Properties predicted by machine learning for real and hypothetical materials (not first-principles results)

TbRuSi [Pnma], Si_Ru–Ru_Si double antisite, charge: 0; ML-r2SCAN; defect formation energy E_form of a closely spaced antisite pair: 1.94 eV
Li2MgCdAs2 [P-4m2], temperature: 300; ML-r2SCAN; directionally averaged lattice thermal conductivity κl at 300 K for a monoisotopic composition (Peierls–Boltzmann equation, r2SCAN): 3.7 W/m-K
Ba(HF2)2 [Fddd]; ML-r2SCAN; effective mass of electrons: 0.56 m_0
HfCuAlO [P4/nmm]; ML-r2SCAN; predicted energy gap: 0.00 eV
ThO2 [I41/a], at 300 K; ML-r2SCAN; lattice contribution to thermal conductivity in the isotopically pure limit: 9.4 W/m-K
YVO4(100) (I4_1/amd)/Ca2Ta2O7(110) (Fd-3m) heterointerface; ML-r²SCAN+rVV10 with HSE06 band edges; hole barrier from YVO4 into Ca2Ta2O7: -2.05 eV
Ba2HfS4(110) (I4/mmm) on Ti(0001) (P6_3/mmc); ML-r²SCAN+rVV10 (remark: this method failed a lab check); work of separation (WoS): 2.29 J m-2
AgBi2TeO8 [C2/m]; ML-r2SCAN (remark: without LO-TO splitting); highest optical phonon frequency at Γ: 670 cm-1